1. Ra5V3O13 in P63/m, hexagonal: ML-r2SCAN and HSE06 ε∞ 3.31
2. AgGa(SO4)2 in C2/m, monoclinic: ML-r2SCAN high-frequency dielectric constant ε∞ (r2SCAN) 2.79
3. V2Zn3SiNi2O12 in Cmcm: ML-r2SCAN ε∞ 4.29
4. NH4TiOF3 in Pma2, orthorhombic: ML-HSE06 ε∞ 2.71
5. Tm2ZnS4 in Pnma, orthorhombic: ML-r2SCAN high-frequency dielectric constant ε∞ (r2SCAN) 5.50
6. boron oxide in P6, hexagonal: ML-r2SCAN high-frequency dielectric constant ε∞ (r2SCAN) 2.76
7. Ba2AgSb in Fm-3m, cubic: ML-HSE06 ε∞ 21.7
8. C14H13N3 in P-1, triclinic: ML-r2SCAN high-frequency dielectric constant ε∞ (r2SCAN) 3.09
9. SmCoB5O10 in P21/c, monoclinic: ML-HSE06 ε∞ 3.12
10. Pb8Ti15TcO39N in Cm, monoclinic: ML-r2SCAN high-frequency dielectric constant ε∞ (r2SCAN) 5.61
11. Ag2LiPSe4 in I-4, tetragonal: ML-r2SCAN high-frequency dielectric constant ε∞ (r2SCAN) 6.96
12. NiGe7V8O32 in Fmm2, orthorhombic: ML-HSE06 ε∞ 5.49
13. Li2HgO4 in F222, orthorhombic: ML-r2SCAN high-frequency dielectric constant ε∞ (r2SCAN) 4.50
14. Na2SrF4 in Cmcm, orthorhombic: ML-r2SCAN high-frequency dielectric constant ε∞ (r2SCAN) 2.00
15. Sm3Y2InS9 in Pmc21, orthorhombic: ML-r2SCANh ε∞ 6.72
16. Sc2TeSe2 in Immm, orthorhombic: ML-HSE06 ε∞ 8.6